# Estimates from a network trained on simulations for possibly hypothetical materials

compound	method	remark	result
non-crystalline 92.3Ga2O3–7.7HfO2 (mol%)	ML-r²SCAN	a learned potential made the glass	static dielectric constant 12
film of Zr2Ga on InGaAs2(110)	ML-r2SCAN with HSE06 band edges	this method failed a lab check	electron barrier -0.2 eV